{"compound": "Ga27P25N2", "space_group": "P1", "system": "(-111) face", "method": "ML-DFT-r2SCAN", "surface energy per unit area [J m-2]": 0.89}